Estimates for ideal, clean interfaces

Q: What does surrogate r2SCAN+rVV10 give for a Pm-3m Ti<sub>3</sub>InN(100)/Fd-3m ZnFe<sub>2</sub>O<sub>4</sub>(100) stack (remark: this method failed a lab check: work of separation)?
A: The separation work is 4.12 J/m².

Task: estimate the surrogate r2SCAN+rVV10 result for a P4/mmm PdHg(110)/P6<sub>3</sub>/mmc BaAgP(11-20) stack (remark: this method failed a lab check: work of separation).
Answer: separation work 1.37 J/m²

Q: What does surrogate r2SCAN+rVV10 give for a Cmcm YSi(111)/Fm-3m NiSi<sub>2</sub>(111) stack?
A: The separation work is 2.15 J/m².

Task: estimate the surrogate r2SCAN+rVV10 result for an I4/mcm Mo<sub>5</sub>Si<sub>3</sub>(110)/P6<sub>3</sub>/mmc TiSe(10-10) stack.
Answer: separation work 2.58 J/m²

Q: What does surrogate r2SCAN+rVV10 give for a Fm-3m CoSi<sub>2</sub>(111)/Pna2<sub>1</sub> ZnCl<sub>2</sub>(010) stack (remark: this method failed a lab check: work of separation)?
A: The separation work is 0.64 J/m².

Task: estimate the surrogate r2SCAN+rVV10 result for a Fm-3m Ag(110)/Fm-3m Ir(111) stack.
Answer: separation work 2.94 J/m²

Q: What does surrogate r2SCAN+rVV10 give for a P6<sub>3</sub>/mmc Ru(10-10)/Pm-3n Mo<sub>3</sub>Ga(110) stack?
A: The separation work is 5.46 J/m².

Task: estimate the surrogate r2SCAN+rVV10 result for Fm-3m ScSe(100) on Pa-3 ZnSe2(100) (remark: this method failed a lab check: work of separation).
Answer: separation work 1.85 J/m²

Task: estimate the surrogate r2SCAN+rVV10 result for Pm-3m LaMg(100) on Fm-3m Cs2TeBr6(100) (remark: this method failed a lab check: work of separation).
Answer: separation work 1.43 J/m²

Task: estimate the surrogate r2SCAN+rVV10 result for a Pm-3m ScPt<sub>3</sub>(100)/R-3 BiI<sub>3</sub>(0001) stack (remark: this method failed a lab check: work of separation).
Answer: separation work 0.9 J/m²

Q: What does surrogate r2SCAN+rVV10 give for a P6<sub>3</sub>/mmc Zr(10-10)/C2/c BiVO<sub>4</sub>(110) stack (remark: this method failed a lab check: work of separation)?
A: The separation work is 3.39 J/m².

Q: What does surrogate r2SCAN+rVV10 give for the half-Heusler TmNiSb(110)/tetragonal Cu2ZnGeS4(110) interface?
A: The separation work is 1.66 J/m².